# Estimates from a network trained on simulations for known or invented materials

The point defect V_{U} in monoclinic Pb2ScUS6 in P2_1/c, No. 14 (at the defect's most favorable μ limit) was studied in ML-r²SCAN with HSE06 band edges (remark: further charges may be stable), where its defect formation enthalpy with the Fermi energy at midgap equals 2.0 eV.

Within ML-r²SCAN, the diamond(111)–Au2Ga interface is found to have an areal energy density of the interface of 3.3 J/m^2.

tetragonal Sr2MgAg4Ga3 in P-4m2, No. 115 was studied in ML-r²SCAN, where its bulk modulus equals 57 GPa.

Within ML-r²SCAN, tetragonal BaPd2As2 in I4/mmm, No. 139 is found to have a G of 34 GPa.

The (001) surface of orthorhombic HfPSe in Immm, No. 71 was studied in ML-RPBE, where its E_ad of O using RPBE equals 0.7 eV.

the InAlN (In content 6.25%)/Mg0.375Cd0.0625Zn0.5625O heterojunction, coherently strained to (0001)-oriented GaN was studied in ML-HSE06 + spin-orbit coupling (remark: this method failed a lab check), where its conduction band offset ΔE_c (positive if lower in In0.0625Al0.9375N) equals -1.0 eV.

The neutral point defect V_{Cu} in tetragonal Y2ZnCuSnSe6 in P-4m2, No. 115 (Cu-rich conditions) was studied in ML-r²SCAN+rVV10, where its ΔE_f equals 0.1 eV.

the Fm-3m Pt(100)/I4/mmm Ba4As2O(001) interface was studied in ML-r²SCAN+rVV10 (remark: this method failed a lab check), where its work per unit area to separate the interface into two free surfaces equals 2.1 J/m^2.